Formula, Symmetry, System, Functional, Remark, Result
MgMn6P4, P-6m2, (10-15) surface, ML-DFT (r2SCAN), -, workfunction 4.03 eV
amorphous Hf39Al27Mg18La16 oxide, -, -, ML-DFT (r2SCAN), a learned potential made the glass, static relative permittivity 16.2
VCoSi on InAlP2(001), -, -, ML-r2SCAN with HSE06 band edges, this method failed a lab check, Schottky barrier Φn 1.12 eV
Ga5C3N, #194, antimony interstitial (Sb_i), "an ML model of the study of a defect (r2SCAN, against HSE06's band edges, with one trapped carrier's self-interaction removed)", further charges may be stable, defect formation enthalpy at mid-gap EF under the growth conditions most favourable to the defect 6.32 eV